Within ML-r2SCAN+U, trigonal U<sub>3</sub>CsO<sub>8</sub> (#164) is found to have a CBM effective mass of 10.4 mₑ.